ML estimates for possibly hypothetical materials (not simulated directly).

We ran ML-r²SCAN+rVV10 on Ni metallic glass (mass density 3.534 g cm⁻³) (remark: a learned potential made the glass) and found that its formation energy is 0.36 eV/atom.
We ran ML-r²SCAN on the (213) face of CdSnP2 in I-42d, #122 and found that its ionization potential is 5.31 eV.
We ran ML-r²SCAN on the dilute limit of S doping in Cu in Fm-3m, #225 and found that its heat of solution from its element is 0.70 eV.
When a-S53As34Se13 is calculated with ML-r²SCAN+rVV10 (remark: a learned potential made the glass), the density is 3.24 g/cm³.
We ran ML-r²SCAN on Y3O4Cl in Cmcm, #63 (temperature: 300) and found that its mean lattice thermal conductivity with one isotope of each element at 300 K by the Boltzmann equation in r2SCAN is 5.9 W/(m K).
We ran ML-r²SCAN on Cu5In2 in Cccm, #66 and found that its estimated band gap is 0.00 eV.
When Al0.5Ga0.5As/Zn0.375Cd0.5Mg0.125S grown on In0.25Ga0.75As(001) is calculated with ML-HSE06 + spin-orbit coupling (remark: this method failed a lab check), the electron barrier from the first layer into the second is -0.61 eV.
We ran an ML model of a learned potential on a-Sr0.68Si0.32O0.88N0.29 and found that its density is 4.05 g/cm³.
When RbZn2(BO3)Cl2 in R32, #155 is calculated with ML-HSE, the electronic permittivity is 2.31.
We ran ML-HSE06 with spin-orbit coupling where it matters on BeCd2Ga2Te3Se5 in Cmc21 and found that its mean electron effective mass is 0.38 electron masses.
We ran ML-HSE on the (100) surface of CsLiCrO4 in P21/c (from the bulk band edges) and found that its ionization potential is 7.45 eV.
When crystalline AlTc on amorphous HfSiO4 is calculated with ML-r²SCAN (remark: a learned potential made the glass; this method failed a lab check), the effective work function is 4.37 eV.